Surrogate-model predictions

{"formula": "bixbyite In2O3", "sg": "Ia-3", "case": "W on In's site next to W on In's site", "xc": "ML-HSE06", "remark": "shallow levels aren't counted", "trap level Et − Ev (6+/5+) [eV]": 1.84}
{"formula": "SiC", "sg": "P6_3mc, No. 186", "case": "diffusion of Si-site Sc via Si vacancies, 4H, q = +3", "xc": "ML-r2SCAN", "migration barrier [eV]": 4.13}
{"formula": "YF3", "sg": "Pnma, No. 62", "case": "migration of the Sb interstitial, orthorhombic, q = +3", "xc": "ML-r2SCAN", "migration barrier [eV]": 1.75}
{"formula": "HfO2", "sg": "Pca2_1, No. 29", "case": "Sn-on-Hf substitution adjacent to a F-on-O substitution", "xc": "ML-estimated HSE06", "remark": "shallow levels aren't counted", "trap level Et − Ev (+/-) [eV]": 4.32}
{"formula": "alpha-quartz GeO2", "sg": "P3121", "case": "La on Ge's site next to S on O's site", "xc": "surrogate HSE06", "Eb (neutral pair from neutral constituents, > 0 is attractive) [eV]": 1.48}
{"formula": "cubic diamond (C)", "case": "Sb at a substitutional site adjacent to S at a substitutional site", "xc": "estimated HSE06", "remark": "shallow levels aren't counted", "trap level Et − Ev (2+/+) [eV]": 1.63}
{"formula": "tungstenite (WS2)", "sg": "P6_3/mmc, No. 194", "case": "Re-on-W substitution adjacent to a B-on-W substitution", "xc": "surrogate HSE06", "Eb (B_{W}^2- + Re_{W}^0 -> (B_{W}-Re_{W})^2-, > 0 is attractive) [eV]": 1.09}
{"formula": "Ge", "sg": "Fd-3m, No. 227", "case": "migration of the Sn interstitial, diamond-cubic, q = +1", "xc": "estimated r2SCAN", "migration barrier [eV]": 1.01}
{"formula": "monoclinic ZrO2", "case": "S-on-O substitution adjacent to an In-on-Zr substitution", "xc": "estimated HSE06", "remark": "shallow levels aren't counted", "trap level Et − Ev (7+/5+) [eV]": 0.24}
{"formula": "tetragonal rutile SnO2", "case": "Zr-on-Sn substitution adjacent to a N-on-O substitution", "xc": "estimated HSE06", "Eb (N_{O}^3+ + Zr_{Sn}^0 -> (N_{O}-Zr_{Sn})^3+, > 0 is attractive) [eV]": 0.52}
{"formula": "cubic Y2O3", "case": "Y monovacancy adjacent to a Li-on-Y substitution", "xc": "ML-predicted HSE06", "Eb (Li_{Y}^2- + V_{Y}^2- -> (Li_{Y}-V_{Y})^4-, > 0 is attractive) [eV]": -0.25}
{"formula": "wurtzite GaN", "sg": "P6_3mc, No. 186", "case": "Y-on-Ga substitution adjacent to a K-on-Ga substitution", "xc": "surrogate HSE06", "remark": "shallow levels aren't counted", "trap level Et − Ev (-/2-) [eV]": 1.39}
{"formula": "anatase TiO2", "sg": "I41/amd", "case": "Be on Ti's site next to interstitial H", "xc": "ML-estimated HSE06", "Eb (Be_{Ti}^0 + H_{i}^+ -> (Be_{Ti}-H_{i})^+, > 0 is attractive) [eV]": 0.58}
{"formula": "wurtzite ZnO", "case": "Cu at an interstitial site adjacent to a Cu-on-Zn substitution", "xc": "estimated HSE06", "Eb (neutral pair from neutral constituents, > 0 is attractive) [eV]": 1.12}
{"formula": "sinoite (Si2N2O)", "case": "Te-on-N substitution adjacent to a C-on-N substitution", "xc": "ML-predicted HSE06", "remark": "shallow levels aren't counted", "trap depth Ec − Et (0/2-) [eV]": 1.04}
{"formula": "wurtzite BeO", "case": "Si-on-Be substitution adjacent to a F-on-O substitution", "xc": "estimated HSE06", "remark": "shallow levels aren't counted", "trap level Et − Ev (3+/+) [eV]": 4.74}